Output of a DFT surrogate for known or invented materials (not simulated directly):

We ran ML-HSE06 on the RbTaSi$_3$O$_9$ (10$\bar{1}$0) surface (P$\bar{6}$c2, no. 188) (from the bulk band edges) and found that its ionization energy is 8.65 eV.

We ran ML-r2SCAN+rVV10 on the LiTl$_{15}$ZnSe$_{16}$ (100) surface (P2$_1$, no. 4) (from the bulk band edges) and found that its ionization energy is 4.97 eV.

When the C$_2$H$_7$IN$_6$ (010) surface (Pna2$_1$, no. 33) (from the bulk band edges) is calculated with ML-r2SCAN, the ionization energy is 6.02 eV.

When the TlYTe$_2$ (11$\bar{2}$0) surface (R$\bar{3}$m, no. 166) (from the bulk band edges) is calculated with ML-r2SCAN, the ionization energy is 4.19 eV.

We ran ML-HSE06 on the MgZnSb$_6$Te$_8$Se$_3$ (001) surface (C2/c, no. 15) (from the bulk band edges) and found that its ionization energy is 5.02 eV.

When the (10$\bar{1}$) surface of (NO)(PF$_6$) (Pc, no. 7) (from the bulk band edges) is calculated with ML-r2SCAN, the ionization energy is 9.87 eV.

When the SrFeP$_2$O$_7$ (011) surface (P2$_1$/c, no. 14) (from the bulk band edges) is calculated with ML-HSE06, the ionization energy is 4.93 eV.

When the (110) surface of HgGa4As4Te (P21/c) (from the bulk band edges) is calculated with ML-r2SCAN, the ionization energy is 4.96 eV.